- O7Au5 (C2/m): ML-DFT (r2SCAN) bulk modulus K 93 GPa
- tetragonal Ni₆SbSe₂ (#107): ML-DFT (r2SCAN) bulk modulus K 128 GPa
- trigonal Hf₂Zr₂Hg₂C₃ (hafnium zirconium mercury carbide) (#164): ML-DFT (r2SCAN) bulk modulus K 145 GPa
- monoclinic Th-Fe-Al compound ThFeAl (#12): ML-DFT (r2SCAN) bulk modulus K 84 GPa
- LiMg2Nb3B12 (P6/mmm): ML-DFT (r2SCAN) bulk modulus K 200 GPa
- rhombohedral Ru₄GaAs₃ (ruthenium gallium arsenide) (#146): ML-DFT (r2SCAN) bulk modulus K 186 GPa
- monoclinic HfCrFe₂Si₅ (hafnium chromium iron silicide) (#7): ML-DFT (r2SCAN) bulk modulus K 169 GPa
- Sr5Rh6Ga6 (Im-3m): ML-DFT (r2SCAN) bulk modulus K 73 GPa
- cubic Zr-Sc-Pd-Au compound Zr₄Sc₃Pd₁₀Au₉ (#200): ML-DFT (r2SCAN) bulk modulus K 158 GPa
- monoclinic TlLuI₄ (thallium lutetium iodide) (#14): ML-r²SCAN+rVV10 bulk modulus K 14.2 GPa
- triclinic La-Co-Pt compound La₈Co₃Pt (#1): ML-DFT (r2SCAN) bulk modulus K 33.9 GPa
- rhombohedral TlInAl₂Br₈ (thallium indium aluminum bromide) (#148): ML-r²SCAN+rVV10 bulk modulus K 13.5 GPa
- VSe10N2H8F3 (I222): ML-r²SCAN+rVV10 bulk modulus K 16.5 GPa
- Hf3ScAl2N3 (Pmma): ML-DFT (r2SCAN) bulk modulus K 179 GPa
- Gd2Ni3Rh15 (Cm): ML-DFT (r2SCAN) bulk modulus K 208 GPa
- triclinic C₈H₉BrOTe (#2): ML-r²SCAN+rVV10 bulk modulus K 11.4 GPa